ML estimates for possibly hypothetical materials (not calculations):

ML-r2SCAN+rVV10 predicts that Rb2AgGdCl6 (space group Fm-3m) has a hole mass of 1.11 m₀.